| compound | space group | theory | rms Fermi velocity [×10⁵ m/s] |
|---|---|---|---|
| CaTiPt2Cu | I-4m2 | ML-DFT-r2SCAN | 3.6 |